Output of a DFT surrogate for materials that may not exist (not calculations).

* Ge2B (space group Fddd): ML-r²SCAN electronic density of states at the Fermi level N(EF) 0.130 per eV per atom